Machine-learning estimates, not calculations

ML-r2SCAN+rVV10 run on α-Ga(001) with a fcc Cu(111) overlayer finished: work of separation W_sep = 2.49 J m-2
ML-r2SCAN+rVV10 run on Fm-3m Cu(100) on Pm-3m CsPbBr3(110) (remark: this method failed a lab check: work of separation) finished: work of separation W_sep = 0.65 J m-2
ML-r2SCAN+rVV10 run on Fm-3m NaCl(100) on Cmc21 Ca3Ti2O7(100) finished: work of separation W_sep = 0.96 J m-2
ML-r2SCAN+rVV10 run on cubic YbHg(110) with a pyrite-type PdAs2(110) overlayer finished: work of separation W_sep = 2.29 J m-2
ML-r2SCAN+rVV10 run on P3121 Te(10-10) on I4/mmm SnF4(001) finished: work of separation W_sep = 0.23 J m-2
ML-r2SCAN+rVV10 run on monoclinic HfTe3(001) with a hexagonal WC(10-10) overlayer finished: work of separation W_sep = 0.58 J m-2
ML-r2SCAN+rVV10 run on orthorhombic CuTe(001) with a hexagonal Hf(10-11) overlayer finished: work of separation W_sep = 2.07 J m-2
ML-r2SCAN+rVV10 run on rhombohedral RbPrSe2(10-11) with a fcc Al(100) overlayer (remark: this method failed a lab check: work of separation) finished: work of separation W_sep = 0.4 J m-2